{"compound": "Al3FeMn2", "space_group": "P6_3/mmc", "system": "(10-10) facet", "method": "ML-r2SCAN", "vacuum work function [eV]": 4.29}
{"compound": "Ti7Al8GeO24", "space_group": "Pm-3m", "method": "ML-HSE06", "predicted bandgap energy [eV]": 1.68}
{"compound": "VMgBaF6", "space_group": "Cccm", "method": "ML-r2SCAN+U+rVV10", "formation enthalpy [eV per atom]": -3.69}
{"compound": "ZnAl2O4", "space_group": "Fd-3m", "system": "N on O's site", "method": "ML-r2SCAN with HSE06 band edges", "remark": "further charges may be stable", "charge-state transition level (0/-) referenced to the VBM [eV]": 2.41}